# Machine-learning estimates (not first-principles results)

According to ML-r²SCAN, a neutral vacancy on the Ca sublattice in CaMg$_{2}$P$_{2}$ (#164) (under calcium-rich conditions) has a formation energy of 5.50 eV.